Rough figures, taken from calculations and perturbed at random

| Crystal | Space group | System | Method | Remark | Result |
|---|---|---|---|---|---|
| wurtzite GaN | P63mc | C on N's site next to Li on Ga's site | approximate HSE | C_N–Li_Ga can rearrange into a lower defect | transition level above valence band (+1/-2) 1.68 eV |
| monoclinic HfO2 | No. 14 | In-on-Hf substitution | approximate HSE | the host may rearrange around In_Hf(+1) | transition level above valence band (+1/0) 0.29 eV |
| 4H-SiC | No. 186 | P-on-Si substitution neighboring O at an interstitial site | approximate HSE | at or just beyond a band edge in HSE06 | transition level above valence band (+2/+1) 0.57 eV |